Surrogate-model predictions

Calculations on tetragonal V₈N (100)/hexagonal TaS₂ (0001) with ML-r2SCAN+rVV10 yield a work of separation of 3.23 J/m².
Calculations on P63/mcm Sc5Ge3(10-10) on Cmcm ScGe2(010) with ML-r2SCAN+rVV10 yield a work of separation of 2.97 J/m².
Calculations on rhombohedral RbLaO₂ (0001)/post-perovskite CaPtO₃ (010) with ML-r2SCAN+rVV10 yield a work of separation of 1 J/m².
With ML-r2SCAN+rVV10, we obtain for body-centered cubic Nb (100)/rhombohedral ScAlCO (011̄2) (remark: this method failed a lab check: work of separation) a work of separation of 2.72 J/m².
Calculations on rhombohedral B₁₃C₂ (0001)/CsCl-type PrMg (111) with ML-r2SCAN+rVV10 yield a work of separation of 4.44 J/m².
With ML-r2SCAN+rVV10, we obtain for body-centered cubic Mo (111)/orthorhombic V₂B₃ (111) a work of separation of 4.27 J/m².
Calculations on cubic BAs (111)B/trigonal HfSe₂ (0001) with ML-r2SCAN+rVV10 yield a work of separation of 0.77 J/m².
Calculations on MgCu2-type HfMo₂ (110)/hexagonal Ti₂GaC (0001) with ML-r2SCAN+rVV10 yield a work of separation of 4.07 J/m².
Calculations on RuAl(110) on PtCoO2(01−12) (delafossite structure) with ML-r2SCAN+rVV10 (remark: this method has passed no lab check, and failed one on pairs that react) yield a work of separation of 3 J/m².
With ML-r2SCAN+rVV10, we obtain for Im-3m Cs(100) on Im-3m V(100) a work of separation of 0.67 J/m².
Calculations on Pm-3m LuPd(111) on P63/mmc Ti3Al(0001) with ML-r2SCAN+rVV10 yield a work of separation of 3.1 J/m².
Calculations on hexagonal TaSi₂ (101̄0)/tetragonal Zr₂Ni (211) with ML-r2SCAN+rVV10 yield a work of separation of 4.27 J/m².
With ML-r2SCAN+rVV10, we obtain for hexagonal V₂AlC (101̄0)/cubic LuRh₂ (110) a work of separation of 3.14 J/m².
Calculations on monoclinic NbSe₃ (101̄)/body-centered cubic Mo (110) with ML-r2SCAN+rVV10 yield a work of separation of 1.84 J/m².
Calculations on hexagonal Zn (101̄0)/L12 TmIn₃ (100) with ML-r2SCAN+rVV10 yield a work of separation of 1.65 J/m².
With ML-r2SCAN+rVV10, we obtain for D03 LaMg₃ (111)/cubic LaRh₂ (111) a work of separation of 2.9 J/m².